Calculated results with some random noise added

Q: What does approximate HSE06 give for the F_O-Ge_Y complex in C-type yttria?
A: The binding energy Eb for (F_O-Ge_Y)⁰ from F_O⁺ + Ge_Y⁻ (energy released on pairing) is 1.09 eV.